Estimated by a model fitted to DFT

| Crystal | Method | Remark | Separation work [J/m²] |
|---|---|---|---|
| Fm-3m PbSe(100) on I-42d CuInTe2(110) | estimated r²SCAN+rVV10 | - | 0.43 |
| orthorhombic BaPd(010)/marcasite-type OsSb2(010) stack | estimated r²SCAN+rVV10 | this method failed a lab check: work of separation | 1.38 |